# Properties predicted by machine learning for materials that may not exist (not calculations)

Calculations on SrSnS₂O₈ (P2₁/m) with ML-r²SCAN yield an electron band mass of 2.05 m₀.

With ML-r²SCAN+rVV10, we obtain for ordered LiIn₁.₅Ga₁.₅Se₅ (P2₁) an electron band mass of 0.225 m₀.

Calculations on Zr₃CdK₂S₈ (R3m) with ML-r²SCAN+rVV10 yield an electron band mass of 0.85 m₀.

Calculations on RhAgLiF₅ (C2/c) with ML-r²SCAN yield an electron band mass of 2.38 m₀.

With ML-r²SCAN+rVV10, we obtain for Cd2ZnS3 (Cc) an electron band mass of 0.175 m₀.

Calculations on SnFeInF₉ (C2) with ML-r²SCAN+U yield an electron band mass of 0.55 m₀.

With ML-r²SCAN, we obtain for ZnSnBr2F4 (Cmmm) an electron band mass of 0.42 m₀.

Calculations on C₁₂H₁₅Cl₃ (P1̄) with ML-r²SCAN+rVV10 yield an electron band mass of 3.0 m₀.